ML-DFT (r2SCAN) gives Y2MgAg2 (space group P4/mbm) a Poisson ratio of 0.392.
ML-DFT (r2SCAN) predicts that WRh11Ga6Zn2Sc8 (space group I4/mmm) has a Poisson ratio of 0.302.
ML-r2SCAN+U predicts that HfLiO2 (space group C2/m) has a Poisson ratio of 0.256.
ML-DFT (r2SCAN) gives Y5Ge2BTe6Ru9 (space group P3m1) a Poisson ratio of 0.293.
ML-r2SCAN+rVV10 predicts that Al2Sr8SiSb2Te4 (space group C2/c) has a Poisson ratio of 0.235.
ML-r2SCAN+U gives OsNi4U3O20 (space group P-3) a Poisson ratio of 0.250.
ML-DFT (r2SCAN) predicts that AuScGe (space group P63mc) has a Poisson ratio of 0.302.
ML-DFT (r2SCAN) predicts that Pd2VMo5 (space group P-4m2) has a Poisson ratio of 0.322.
ML-DFT (r2SCAN) gives Co2SmSi2 (space group I4/mmm) a Poisson ratio of 0.215.
ML-DFT (r2SCAN) predicts that PdCu2Y4 (space group R-3m) has a Poisson ratio of 0.331.
ML-DFT (r2SCAN) gives Al2Pt2MgCa (space group P-3m1) a Poisson ratio of 0.299.
ML-DFT (r2SCAN) predicts that Rh5WV4 (space group P4/mmm) has a Poisson ratio of 0.309.